Wherever a method is named below, the value is a machine-learned estimate of what it would give, not a calculation or measurement. Some random noise has been added.

In the case of Au(001) bonded to MgO(001) with boron at 0.40 monolayer coverage in between (remark: not checked against measurements), the interfacial work of separation (both surfaces relaxed, impurity retained by the one that binds it more strongly) from ML-estimated r2SCAN is 0.75 J/m2.
Q: What is the ML-estimated HSE06 binding energy (separated minus paired, all defects neutral) for tellurium at a site normally held by S and scandium substituting for Mo on neighbouring sites in ML MoS2? A: about 0.6 eV.
ML-estimated r²SCAN+rVV10 film-substrate work of separation (including relaxation, with the impurity remaining on the surface where it is more stable) for the Ni(111)/corundum-type Al2O3(11-20) boundary decorated with 8.4 boron atoms per square nanometre (remark: this method failed a lab check: a work of adhesion's change between two substrates): 2.09 J/m2.
For the work of separation (relaxed, with the impurity staying on whichever surface gives the lower energy) of the Ca(001)/ReB2(11-20) boundary decorated with 1.25 ML of boron (remark: not checked against measurements), ML-estimated r2SCAN yields 3.0 J/m2.
ML-estimated HSE06 | the B_Si–Na_Si center in diamond cubic silicon (Fd-3m) | pair binding energy for neutral pair from neutral constituents (positive means attraction) | about 1.1 eV
In ML-estimated r2SCAN, the interfacial segregation energy associated with zinc on the Si sublattice at the buried interface of YPb2-covered Si(100) (remark: an idealized interface) is -1.8 eV.
In this work, the separation energy per unit area (after relaxation, impurity kept on the side that minimizes the energy) for Ru(0001) deposited over oxygen at a dose of 4.1e14 cm^-2 on baddeleyite-type HfO2(111) (remark: not checked against measurements) at the ML-estimated r2SCAN level is 0.87 J/m2.
For reference, the ML-estimated HSE06 association energy for neutral pair from neutral constituents (energy released on pairing) for an interstitial Hf atom paired with an interstitial Mn atom in hexagonal lanthanum oxide (P-3m1) is 1.0 eV.
